fluorite-type PbF2(1 1 1) surface, from the bulk band edges
functional: ML-r2SCAN
ionisation energy: 7.02 eV

cubic SrSe(100)/cubic AlAs(100) interface, lattice match 2
functional: ML-r2SCAN+rVV10 with HSE06 band edges
valence band offset of SrSe with respect to AlAs: -1.13 eV

glassy Si0.3Mo0.26Au0.25Ni0.19
functional: ML-r2SCAN
remark: a learned potential made the glass
formation energy relative to the pure elements: -0.08 eV per atom

crystalline HfMo gate on Al2O3, with 7 O/nm² at the interface
functional: ML-r2SCAN
remark: a learned potential made the glass; this method failed a lab check
effective workfunction Φ_eff: 3.78 eV

Cmc21 Si2N2O(010) on I41/amd In2S3(001)
functional: ML-r2SCAN+rVV10 with HSE06 band edges
valence band offset of Si2N2O with respect to In2S3: -0.33 eV

tetragonal CuZn2AlTe4 in I-42m, no. 121, Mn_Al
functional: an ML model of the study of a defect (r2SCAN, against HSE06's band edges)
remark: further charges may be stable
E_f(defect) at EF = (EV + EC)/2 for the most favorable chemical potentials: -0.19 eV

orthorhombic Mg2ZnSeO2 in Cmc21, no. 36, Va_Zn
functional: ML-r2SCAN with HSE06 band edges
remark: further charges may be stable
(-1/0) CTL above the VBM: 1.50 eV

trigonal SrMg2Sb2(0001)/β-TeO3(11-20) interface
functional: ML-r2SCAN+rVV10 with HSE06 band edges
valence band offset of SrMg2Sb2 with respect to TeO3: 3.08 eV

CuFeAlO4 in C2221, Fe migration by the vacancy mechanism, charge: 3, path: the easiest
functional: ML-r2SCAN on a learned potential's paths
barrier height for migration: 1.26 eV

Se0.46Sb0.38S0.16 glass
functional: ML-r2SCAN with HSE06's shift
remark: a learned potential made the glass; this method failed a lab check
predicted optical gap E_opt from Tauc extrapolation: 1.45 eV

hexagonal WC(11-20)/trigonal Hf2N2S(01-11) Schottky contact, lattice match 3
functional: ML-r2SCAN+rVV10 with HSE06 band edges
remark: this method failed a lab check
n-type Schottky barrier height: 0.36 eV

Na2Sb2S3O3 in R-3
functional: ML-r2SCAN
average lattice thermal conductivity κL at 300 K without isotope scattering (Boltzmann transport equation, r2SCAN): 1.71 W/(m K)

two-layer LaHI
functional: ML-r2SCAN+rVV10
remark: this method failed a lab check
work of adhesion (Wad): 0.234 J m⁻²

Ba7CaHg8O16 in P1
functional: ML-r2SCANh
remark: without LO-TO splitting
top zone-centre optical mode: 684 cm^-1

amorphous Co64Al28Pt8 oxide
functional: ML-r2SCAN
remark: a learned potential made the glass
static dielectric constant ε0: 12.0

trigonal Ca2KC2 in P-3m1, no. 164
functional: ML-r2SCAN+rVV10
bulk modulus B: 21.7 GPa